Surrogate-model predictions

{"formula": "tetragonal tungsten disilicide (001)/monoclinic Nb6C5(110) interface", "xc": "estimated r2SCAN+rVV10", "ideal work of separation (W_sep) [J m-2]": 3.39}
{"formula": "P21/c MoO2(10-1) on P6222 NbGe2(0001)", "xc": "estimated r2SCAN+rVV10", "ideal work of separation (W_sep) [J m-2]": 1.64}
{"formula": "orthorhombic Pd3S(110)/tetragonal PdHg(111) interface", "xc": "estimated r2SCAN+rVV10", "ideal work of separation (W_sep) [J m-2]": 2.71}
{"formula": "monoclinic tantalum diarsenide (20-1)/hexagonal niobium nitride (10-11) interface", "xc": "estimated r2SCAN+rVV10", "ideal work of separation (W_sep) [J m-2]": 3.36}
{"formula": "hexagonal carbon(0001)/tetragonal trinickel phosphide (110) interface", "xc": "estimated r2SCAN+rVV10", "ideal work of separation (W_sep) [J m-2]": 0.41}
{"formula": "CsCl-type SmRh(110)/orthorhombic palladium monogermanide (101) interface", "xc": "estimated r2SCAN+rVV10", "ideal work of separation (W_sep) [J m-2]": 2.64}
{"formula": "Si-terminated lanthanum oxyorthosilicate (010) (X1 oxyorthosilicate structure) covered by magnesium(0001)", "xc": "estimated r2SCAN+rVV10", "remark": "this method failed a lab check: a work of adhesion's change between two substrates", "separation work [J m-2]": 0.73}
{"formula": "tetragonal SrAu2O4(110)/cubic lead selenide (111) interface", "xc": "estimated r2SCAN+rVV10", "ideal work of separation (W_sep) [J m-2]": 1.39}